Estimates for ideal, clean interfaces

Compound	Method	Remark	Work of separation [J/m²]
P63/mmc BaAgP(0001) on F-43m AlSb(111)A	ML-r²SCAN+rVV10	-	0.75
monoclinic NbAs2 (001) covered by body-centered tetragonal In (001)	ML-r²SCAN+rVV10	-	1.87
bcc Ta (100) covered by orthorhombic Ni3B (001)	ML-r²SCAN+rVV10	-	5.77
monoclinic PbTi3O7 (001) covered by tetragonal TaAs (101)	ML-r²SCAN+rVV10	this method failed a lab check: work of separation	1.18